Crystal & Symmetry & Method & ΔH$_f$ [eV/atom] \\
\hline
Ba7Sn3H4Se15 & P21/m & ML-r2SCAN+rVV10 & -1.4 \\
cubic AlRbH$_4$ & F$\bar{4}$3m & ML-r²SCAN & -0.2 \\
tetragonal AlRh$_4$Sc$_3$ & P4/mmm & ML-r²SCAN & -1.1 \\
Y2Pd2Bi & P4/mbm & ML-r²SCAN & -0.9 \\
tetragonal Sc$_6$Hf$_3$Ce$_3$C$_2$N$_8$ & P4/mbm & ML-r²SCAN & -1.6 \\
rhombohedral Mn$_2$Zn$_3$O$_7$ & R$\bar{3}$m & ML-r2SCAN+U & -1.7 \\
monoclinic Sn$_2$MgTl$_2$S$_6$ & C2/m & ML-r2SCAN+rVV10 & -0.7 \\
tetragonal VCrO$_2$BrF & I4/m & ML-r2SCAN+U & -2.3 \\
cubic In$_7$Rh$_3$ & Im$\bar{3}$m & ML-r²SCAN & -0.4 \\
cubic Al$_3$Ti$_6$CaS$_6$N$_7$ & Pm$\bar{3}$m & ML-r2SCAN+rVV10 & -1.6 \\
trigonal TlKTeO$_3$ & P$\bar{3}$ & ML-MS2 & -1.2 \\
hexagonal AuGaZr$_3$Y$_3$ & P6/mmm & ML-r²SCAN & -0.4 \\